Neural-network predictions for real and hypothetical materials (not calculations).

When Zn38PtGeTe40 in Pm is calculated with ML-HSE, the predicted bandgap energy is 0.89 eV.

We ran ML-r2SCAN+rVV10 on a film of cubic TiC (100) on rhombohedral GeTe (11-20) (remark: this method failed a lab check) and found that its W_sep is 0.88 J/m².